Approximate values from a learned model for possibly hypothetical materials (not first-principles results):

Hf3W on amorphous HfSiO4 by ML-DFT (r2SCAN) (remark: a learned potential made the glass) -> work of adhesion Wad for rigid separation 2.94 J/m²
largely disordered Mn3Ni on top of amorphous HfO2, with 4.5 interfacial O atoms per nm² by ML-DFT (r2SCAN) (remark: a learned potential made the glass) -> work of adhesion Wad for rigid separation 2.86 J/m²
crystalline Zn on top of amorphous Al2O3, with 7 interfacial O atoms per nm² by ML-DFT (r2SCAN) (remark: a learned potential made the glass) -> work of adhesion Wad for rigid separation 2.82 J/m²
InIr on top of amorphous Al2O3 by ML-DFT (r2SCAN) (remark: a learned potential made the glass) -> work of adhesion Wad for rigid separation 0.72 J/m²
largely disordered Y3Tl on top of amorphous Al2O3 by ML-DFT (r2SCAN) (remark: a learned potential made the glass) -> work of adhesion Wad for rigid separation 4.06 J/m²
Au3Nb on top of amorphous Al2O3 by ML-DFT (r2SCAN) (remark: a learned potential made the glass) -> work of adhesion Wad for rigid separation 0.67 J/m²
LuV on top of amorphous HfSiO4 by ML-DFT (r2SCAN) (remark: a learned potential made the glass) -> work of adhesion Wad for rigid separation 2.88 J/m²
Ba3Zn on top of amorphous Al2O3, with 4.5 interfacial O atoms per nm² by ML-DFT (r2SCAN) (remark: a learned potential made the glass) -> work of adhesion Wad for rigid separation 2.42 J/m²
crystalline SbPt on amorphous HfO2 with 7 O/nm² between them by ML-DFT (r2SCAN) (remark: a learned potential made the glass) -> work of adhesion Wad for rigid separation 2.27 J/m²
largely disordered La on amorphous HfSiO4 by ML-DFT (r2SCAN) (remark: a learned potential made the glass) -> work of adhesion Wad for rigid separation 3.18 J/m²
Y3Ba on top of amorphous SiO2 by ML-DFT (r2SCAN) (remark: a learned potential made the glass) -> work of adhesion Wad for rigid separation 3.05 J/m²
crystalline W3MoN4 on top of amorphous HfSiO4 by ML-DFT (r2SCAN) (remark: a learned potential made the glass) -> work of adhesion Wad for rigid separation 0.86 J/m²
crystalline Tl3Ir on top of amorphous HfO2 by ML-DFT (r2SCAN) (remark: a learned potential made the glass) -> work of adhesion Wad for rigid separation 0.44 J/m²
largely disordered HfPt on top of amorphous HfO2, with 2 interfacial O atoms per nm² by ML-DFT (r2SCAN) (remark: a learned potential made the glass) -> work of adhesion Wad for rigid separation 4.25 J/m²
crystalline W3PtN4 on top of amorphous Al2O3, with 2 interfacial O atoms per nm² by ML-DFT (r2SCAN) (remark: a learned potential made the glass) -> work of adhesion Wad for rigid separation 1.89 J/m²
AlCa on top of amorphous ZrO2 by ML-DFT (r2SCAN) (remark: a learned potential made the glass) -> work of adhesion Wad for rigid separation 2.67 J/m²
InTc on top of amorphous HfO2 by ML-DFT (r2SCAN) (remark: a learned potential made the glass) -> work of adhesion Wad for rigid separation 0.49 J/m²
Cd3Pt on amorphous HfO2 by ML-DFT (r2SCAN) (remark: a learned potential made the glass) -> work of adhesion Wad for rigid separation 0.80 J/m²
largely disordered PtY on amorphous Al2O3 by ML-DFT (r2SCAN) (remark: a learned potential made the glass) -> work of adhesion Wad for rigid separation 3.61 J/m²
W3La on top of amorphous SiO2 by ML-DFT (r2SCAN) (remark: a learned potential made the glass) -> work of adhesion Wad for rigid separation 2.10 J/m²
crystalline Nb3HfN4 on top of amorphous ZrO2 by ML-DFT (r2SCAN) (remark: a learned potential made the glass) -> work of adhesion Wad for rigid separation 2.34 J/m²
crystalline Ta3AlC4 on amorphous HfSiO4 by ML-DFT (r2SCAN) (remark: a learned potential made the glass) -> work of adhesion Wad for rigid separation 1.24 J/m²
largely disordered LaW on top of amorphous HfO2 by ML-DFT (r2SCAN) (remark: a learned potential made the glass) -> work of adhesion Wad for rigid separation 3.49 J/m²
crystalline V3HfC4 on top of amorphous ZrO2 by ML-DFT (r2SCAN) (remark: a learned potential made the glass) -> work of adhesion Wad for rigid separation 1.71 J/m²
Fe3Ca on top of amorphous Al2O3 by ML-DFT (r2SCAN) (remark: a learned potential made the glass) -> work of adhesion Wad for rigid separation 2.20 J/m²
crystalline RuTc on top of amorphous HfO2, with 4.5 interfacial O atoms per nm² by ML-DFT (r2SCAN) (remark: a learned potential made the glass) -> work of adhesion Wad for rigid separation 2.09 J/m²
crystalline IrZn on top of amorphous ZrO2, with 7 interfacial O atoms per nm² by ML-DFT (r2SCAN) (remark: a learned potential made the glass) -> work of adhesion Wad for rigid separation 2.74 J/m²
Zn3Mn on top of amorphous ZrO2, with 4.5 interfacial O atoms per nm² by ML-DFT (r2SCAN) (remark: a learned potential made the glass) -> work of adhesion Wad for rigid separation 2.68 J/m²
Si3Ir on top of amorphous Al2O3 by ML-DFT (r2SCAN) (remark: a learned potential made the glass) -> work of adhesion Wad for rigid separation 1.73 J/m²
IrTc on amorphous Al2O3 with 7 O/nm² between them by ML-DFT (r2SCAN) (remark: a learned potential made the glass) -> work of adhesion Wad for rigid separation 1.73 J/m²
Sb3Cr on top of amorphous SiO2 by ML-DFT (r2SCAN) (remark: a learned potential made the glass) -> work of adhesion Wad for rigid separation 0.04 J/m²
ReZr on top of amorphous ZrO2, with 7 interfacial O atoms per nm² by ML-DFT (r2SCAN) (remark: a learned potential made the glass) -> work of adhesion Wad for rigid separation 3.49 J/m²